| formula | method | VBO (film relative to the substrate) [eV] |
|---|---|---|
| Li2O(111)/Te2SO7(010) junction | ML-r2SCAN+rVV10 with HSE06 band edges | 3.43 |